Estimates from a network trained on simulations for real and hypothetical materials.

When trigonal Ba₃MnNb₂O₉ (barium manganese niobate) (space group P3̄m1, trigonal) (300 K) is calculated with ML-DFT-r2SCAN, the isotope-pure lattice thermal conductivity (LTC) is 3.6 W/(m K).
When Pt(001) on a NbB(010) substrate is calculated with ML-r2SCAN+rVV10 (remark: this method failed a lab check), the W_sep is 5.48 J/m2.
We ran ML-DFT-r2SCAN on amorphous Co₅₅Hf₁₆Si₂₉ (remark: a learned potential made the glass) and found that its formation energy E_f is -0.34 eV/atom.
We ran ML-r2SCAN+rVV10 with HSE06 band edges on Rh(001) on a zinc blende-structured SiC(110) substrate and found that its barrier height ΦBn is 0.93 eV.
We ran ML-DFT-r2SCAN on orthorhombic SrRh₅Si₂ (space group Immm, orthorhombic) and found that its ωp is 3.92 eV.
When monoclinic Y₂Al₂Si (space group C2/c, monoclinic) is calculated with ML-DFT-r2SCAN, the predicted bandgap is 0.00 eV.
We ran ML-DFT-r2SCAN on RhCu7Al6 (space group P21/m) and found that its electron-phonon resistivity at 300 K is 11.7 uOhm cm.
We ran ML-DFT-r2SCAN on Ir at infinite dilution in hexagonal Zr (zirconium) (space group P6/mmm, hexagonal) and found that its solution energy referenced to the solute's elemental chemical potential is -0.76 eV.
When trigonal ScMg₂P₂ (space group P3̄m1, trigonal) is calculated with ML-DFT-r2SCAN (remark: without LO-TO splitting), the top zone-centre optical mode is 343 cm-1.
When monoclinic SnNbVO₆ (space group C2/m, monoclinic) is calculated with ML-r2SCAN, with HSE06's ε∞, the total (electronic + ionic) dielectric constant is 27.2.
We ran ML-r2SCAN with HSE06 band edges on a Ti₂Pd₃ contact on In₂AsP(001) (remark: this method failed a lab check) and found that its barrier height ΦBn is -0.03 eV.
When monoclinic Pu₃Mg₂Al₃Sn₄Pd₄ (space group P2/m, monoclinic) is calculated with ML-DFT-r2SCAN, the shear modulus G is 42.0 GPa.
When rhombohedral MgZrO₃ (magnesium zirconium trioxide) (space group R3̄, rhombohedral) is calculated with ML-r2SCAN+rVV10, the effective mass of electrons is 3.5 mₑ.
When a VN contact on 3C-SiC(110) is calculated with ML-DFT-r2SCAN, the interfacial energy σ is 1.53 J/m2.
We ran ML-r2SCAN with hybrid band edges on the Si₀.₆Sm₀.₄O₀.₇₂As₀.₇₂–GaN interface (remark: a learned potential made the glass; this method failed a lab check; 4f levels left out) and found that its band offset CBM(insulator) − CBM(semiconductor) is 1.43 eV.
We ran ML-r2SCAN with HSE06's shift on amorphous Fe50Si50 oxynitride with 38% N (remark: a learned potential made the glass; this method failed a lab check) and found that its predicted E_Tauc is 3.74 eV.
When the interface of Al₀.₃₇₅Ga₀.₆₂₅As₀.₈₇₅P₀.₁₂₅ with Al₀.₈₇₅In₀.₁₂₅As, pseudomorphic on In₀.₂₅Al₀.₇₅As₀.₂₅P₀.₇₅(001) is calculated with ML-HSE06 with spin–orbit coupling (remark: this method failed a lab check), the band offset CBM(second layer) − CBM(first layer) is -0.27 eV.
We ran ML-r2SCAN+rVV10 on Li(110) on a MgF₂(110) substrate (remark: this method failed a lab check) and found that its W_sep is 0.72 J/m2.
We ran ML-r2SCAN+rVV10 on orthorhombic Ru₂P₂Se(110) surface (space group Pnma, orthorhombic) and found that its surface energy per unit area is 1.30 J/m2.
When orthorhombic HgGeN₂ (space group Pna2₁, orthorhombic) is calculated with ML-DFT-r2SCAN, the direction-averaged phonon thermal conductivity of the isotopically pure crystal at 300 K from the Boltzmann transport equation with r2SCAN is 4.0 W/(m K).
When an Al(110) contact to 1L PtSe₂ is calculated with ML-r2SCAN+rVV10, the work of separation without relaxation is 0.85 J/m2.
When triclinic CoMn₂O₅ (space group P1̄, triclinic) is calculated with ML-r2SCAN+U, the ΔEf is -1.70 eV/atom.
We ran ML-DFT-HSE06 on the (20-1) surface of Na2CN2 (space group C2/m) (from the bulk band edges) and found that its ionization potential (IP) is 4.95 eV.
We ran ML-r2SCAN with HSE06 band edges on F on O's site in BaW4O8(PO4)2 (space group I-42m) (in the growth that favours it most) (remark: further charges may be stable) and found that its ΔHf (EF = E_VBM + Eg/2) is 0.96 eV.
We ran ML-DFT-r2SCAN on rhombohedral CuBi₃S₃O₁₅ (space group R3̄, rhombohedral) and found that its predicted bandgap is 0.68 eV.
When BaCaAu2Al2 (space group P-3m1) is calculated with ML-DFT-r2SCAN, the ΔEf is -0.65 eV/atom.
We ran ML-DFT-r2SCAN on In solute in Ag at 550 K and found that its ΔG_seg at grain boundaries is -0.13 eV.
When rhombohedral TlAgZrF₆ (space group R3m, rhombohedral) is calculated with ML-DFT-HSE06, the electronic dielectric constant is 2.57.
When In solute in Pd at 600 K is calculated with ML-DFT-r2SCAN, the ΔG_seg at grain boundaries is -0.10 eV.
When monoclinic Na₂Cu₂S₃(010) surface (space group P2₁/c, monoclinic) is calculated with ML-DFT-r2SCAN, the surface energy per unit area is 0.37 J/m2.
When Sr4AlRuO8 (space group Cmmm) is calculated with ML-DFT-r2SCAN, the ΔEf is -2.77 eV/atom.
When amorphous Ga₁₆As₇Te₆₆S₁₁ is calculated with ML-r2SCAN+D3 (remark: a learned potential made the glass), the energy of formation is -0.11 eV/atom.